Estimates for ideal, clean interfaces

Within ML-r²SCAN+rVV10, tetragonal Ta<sub>2</sub>B(001) on cubic Th(100) is found to have a separation work of 3.23 J/m².

cubic Li(100) on cubic Mo<sub>3</sub>Ge(111) was studied in ML-r²SCAN+rVV10, where its separation work equals 2.27 J/m².

cubic ThGe(100) on tetragonal AlGaAs<sub>2</sub>(100) [zincblende (110)] was studied in ML-r²SCAN+rVV10 (remark: this method failed a lab check: work of separation), where its separation work equals 1.17 J/m².

Nb(110) on YB6(111) (calcium hexaboride structure) was studied in ML-r²SCAN+rVV10 (remark: this method has passed no lab check, and failed one on pairs that react), where its ideal work of separation (W<sub>sep</sub>) equals 3.77 J/m².

Pnnm RuSb2(010) on Pnma BiCuS2(001) was studied in ML-r²SCAN+rVV10, where its separation work equals 0.44 J/m².

cubic ScPt<sub>3</sub>(111) on monoclinic TaTe<sub>2</sub>(20-1) was studied in ML-r²SCAN+rVV10, where its separation work equals 1.47 J/m².

cubic LaNi<sub>2</sub>(111) on cubic MgPd(111) was studied in ML-r²SCAN+rVV10, where its separation work equals 2.38 J/m².

Within ML-r²SCAN+rVV10, cubic Ba<sub>2</sub>MgWO<sub>6</sub>(100) on orthorhombic Bi<sub>2</sub>Al<sub>4</sub>O<sub>9</sub>(001) is found to have a separation work of 0.98 J/m².

Within ML-r²SCAN+rVV10, cubic Rh<sub>2</sub>P(111) on W(111) [Im-3m] is found to have a separation work of 4.57 J/m².

Within ML-r²SCAN+rVV10, tetragonal In(101) on hexagonal NaO(10-10) (remark: this method failed a lab check: work of separation) is found to have a separation work of 0.84 J/m².

Within ML-r²SCAN+rVV10, hexagonal Co(10-10) on hexagonal ThNi<sub>2</sub>(10-11) is found to have a separation work of 3.54 J/m².

orthorhombic V<sub>2</sub>C(110) on cubic Mo<sub>3</sub>Ge(100) was studied in ML-r²SCAN+rVV10, where its separation work equals 5.07 J/m².

tetragonal TiAl<sub>3</sub>(001) on monoclinic Hf<sub>2</sub>Te(001) was studied in ML-r²SCAN+rVV10, where its separation work equals 2.06 J/m².

Within ML-r²SCAN+rVV10, Fm-3m Cs2ZrCl6(110) on P-3m1 La2O2Se(0001) is found to have a separation work of 0.25 J/m².

cubic NdMg<sub>2</sub>(111) on hexagonal Ho(10-11) was studied in ML-r²SCAN+rVV10, where its separation work equals 2.21 J/m².

Within ML-r²SCAN+rVV10, cubic La(111) on tetragonal TaO<sub>2</sub>(100) is found to have a separation work of 1.97 J/m².

Within ML-r²SCAN+rVV10, P-3m1 Pd3P2S8(0001) on Pnma Ca3SiO(110) is found to have a separation work of 0.99 J/m².

Rh(111) in contact with Ti-ended Ti<sub>2</sub>GaC(0001) was studied in ML-r²SCAN+rVV10 (remark: this method has passed no lab check, and failed one on pairs that react), where its ideal work of separation (W<sub>sep</sub>) equals 6.03 J/m².

tetragonal Zr<sub>5</sub>Te<sub>4</sub>(110) on orthorhombic Ni<sub>2</sub>Ge(001) was studied in ML-r²SCAN+rVV10, where its separation work equals 2.18 J/m².

Within ML-r²SCAN+rVV10, cubic NbC(100) on orthorhombic Cu<sub>2</sub>CdGeS<sub>4</sub>(010) (remark: this method failed a lab check: work of separation) is found to have a separation work of 0.91 J/m².

Within ML-r²SCAN+rVV10, cubic CoAl(110) on orthorhombic Ru<sub>5</sub>Si<sub>3</sub>(100) is found to have a separation work of 4.16 J/m².

rhombohedral NaLuS<sub>2</sub>(0001) on monoclinic TiS<sub>3</sub>(001) was studied in ML-r²SCAN+rVV10, where its separation work equals 0.36 J/m².

monoclinic ZnWO<sub>4</sub>(010) on cubic CsHgF<sub>3</sub>(110) was studied in ML-r²SCAN+rVV10, where its separation work equals 0.57 J/m².

Rh(001) on CaMoO4(001) (scheelite structure) was studied in ML-r²SCAN+rVV10 (remark: this method failed a lab check: a work of adhesion's change between two substrates), where its ideal work of separation (W<sub>sep</sub>) equals 1.18 J/m².

tetragonal Nb<sub>3</sub>Si<sub>2</sub>(110) on tetragonal Sn(101) was studied in ML-r²SCAN+rVV10, where its separation work equals 2.81 J/m².

trigonal La<sub>2</sub>O<sub>3</sub>(01-11) on tetragonal XeF<sub>2</sub>(101) was studied in ML-r²SCAN+rVV10, where its separation work equals 0.54 J/m².

Within ML-r²SCAN+rVV10, cubic Nb(111) on cubic Au(110) is found to have a separation work of 4.22 J/m².

Fm-3m ErSb(100) on I4/mmm Ba2PbO4(001) was studied in ML-r²SCAN+rVV10 (remark: this method failed a lab check: work of separation), where its separation work equals 1.63 J/m².

tetragonal PrOI(001) on cubic SrZrO<sub>3</sub>(100) was studied in ML-r²SCAN+rVV10, where its separation work equals 0.37 J/m².

Within ML-r²SCAN+rVV10, tetragonal Pt<sub>2</sub>Si(112) on hexagonal Zn(0001) is found to have a separation work of 2.15 J/m².

Within ML-r²SCAN+rVV10, Rh(111) on TiSi2(001) (C54 structure) (remark: this method has passed no lab check, and failed one on pairs that react) is found to have an ideal work of separation (W<sub>sep</sub>) of 4.97 J/m².

orthorhombic Ni<sub>2</sub>Ge(101) on rhombohedral MgPdF<sub>6</sub>(01-12) was studied in ML-r²SCAN+rVV10 (remark: this method failed a lab check: work of separation), where its separation work equals 2.06 J/m².